YAgGeTe4 [I-4, no. 82] by ML-r2SCAN shifted to the HSE06 gap+SOC → n⊥c (λ = 589 nm) 3.77
Y4O6F2 [R-3m, no. 166] by ML-r2SCAN shifted to the HSE06 gap → n⊥c (λ = 589 nm) 1.84
MgAgCl3 [P-31m, no. 162] by ML-r2SCAN+rVV10 shifted to the HSE06 gap → n⊥c (λ = 589 nm) 1.83
CaSrPI [R3m, no. 160] by ML-r2SCAN+rVV10 shifted to the HSE06 gap → n⊥c (λ = 589 nm) 2.59
RhRbTeO6 [P312, no. 149] by ML-r2SCAN shifted to the HSE06 gap → n⊥c (λ = 589 nm) 2.14
Cu5Sr6O15 [R32, no. 155] by ML-r2SCAN+U shifted to the HSE06 gap → n⊥c (λ = 589 nm) 2.73
YScF6 [R-3, no. 148] by ML-r2SCAN shifted to the HSE06 gap → n⊥c (λ = 589 nm) 1.41
Sr8Sb5H [I-4, no. 82] by ML-r2SCAN+rVV10 shifted to the HSE06 gap → n⊥c (λ = 589 nm) 3.73